Machine-learning estimates, not calculations

crystal	theory	remark	ideal work of separation [J m-2]
LaMg (110) deposited on tetragonal BaTiO₃ (110)	ML-estimated r2SCAN+rVV10	this method failed a lab check: work of separation	2.45
Co₂AlSi₂ (0001) deposited on fcc Co (111)	ML-estimated r2SCAN+rVV10	-	3.78
C2/m Gd3BiO3(20-1) on P63mc PbI2(0001) [4H polytype]	ML-estimated r2SCAN+rVV10	-	0.81
ZnGeP₂ (110) deposited on La₂GeI₂ (0001)	ML-estimated r2SCAN+rVV10	-	0.22
NiMnSb (110) deposited on SiO₂ (100) (P4₁2₁2)	ML-estimated r2SCAN+rVV10	this method failed a lab check: work of separation	2.03
Fe (110) deposited on Lu₂O₃ (110)	ML-estimated r2SCAN+rVV10	this method failed a lab check: work of separation	1.26
ferroelectric orthorhombic ZrO₂ (110) deposited on Sr₄As₂O (001)	ML-estimated r2SCAN+rVV10	-	1.82
IrO₂ (100) deposited on MgF₂ (100)	ML-estimated r2SCAN+rVV10	this method failed a lab check: work of separation	2.67
Nb₃Au (110) deposited on Th (100)	ML-estimated r2SCAN+rVV10	-	3.31
Ta (110) deposited on YbPd (110)	ML-estimated r2SCAN+rVV10	-	3.36
Ta (110)/TiSi (001) (FeB type)	ML-estimated r2SCAN+rVV10	this method has passed no lab check, and failed one on pairs that react	3.9
P4/mmm MnGa(001) on Im-3m Ta(111)	ML-estimated r2SCAN+rVV10	-	4.37
P63/mmc GaS(0001) on Cc Cu2GeS3(010)	ML-estimated r2SCAN+rVV10	-	0.21
P63/m Ti3Se4(10-10) on I4/mcm Nb5Si3(101)	ML-estimated r2SCAN+rVV10	-	2.18
RuO₂ (110) deposited on SrTl (100)	ML-estimated r2SCAN+rVV10	-	3.12
CuAl (001) deposited on Ba₂CaWO₆ (110)	ML-estimated r2SCAN+rVV10	this method failed a lab check: work of separation	1.56